# Values estimated by a neural network for known or invented materials

We ran ML-r2SCAN+rVV10 shifted to the HSE06 gap on As1 In3 Te3 (No. 8) and found that its refractive index at 589 nm is 3.6.
When Cs1 F6 La1 Na2 (No. 12) is calculated with ML-r2SCAN shifted to the HSE06 gap, the onset of direct absorption at 10 per μm is 9.1 eV.
When Ag3Ga2Al (Cmmm) is calculated with ML-r²SCAN, the interband ε2 (2 eV) is 18.
When Na2CrIn2Mo3S16 (P-1) is calculated with ML-HSE06, the refractive index is 2.5.
We ran ML-r2SCAN+rVV10 on MoO3(100) with an AlGaAs2(112) [zincblende (110)] overlayer and found that its interface dipole is -1.4 eV.
We ran ML-HSE06, on the structure from r2SCAN+U, of the electrons alone, at long wavelengths on Ca4 I6 Mo4 O11 Se20 (No. 123) and found that its birefringence is 0.11.
We ran ML-r²SCAN on ordered Ba0.25Sr0.75FeNiP2 (No. 111) and found that its volume is 18 Å³/atom.
When Ba1 F7 Nb1 (No. 11) is calculated with ML-r²SCAN, the vibrational free energy (1000 K) is -302 meV/atom.